Na10Ni7Al12O36 (space group C2, #5) by ML-r2SCAN => effective mass (holes) 13 m_0
Ba2MgSnS5 (space group Cmc21) by ML-r2SCAN+rVV10 => effective mass (holes) 1.7 m_0
Ba5Cr3O13 (space group P21, #4) by ML-r2SCAN+U => effective mass (holes) 25 m_0
Rb2Al2O(OH)6 (space group Aea2, #41) by ML-r2SCAN => effective mass (holes) 13 m_0